# Approximate values from a learned model for materials that may not exist (not calculations)

Calculations on NaS2Sb(0 1 0) surface (C2/c) (from the bulk band edges) with ML-r2SCAN yield a VBM depth below vacuum of 4.5 eV.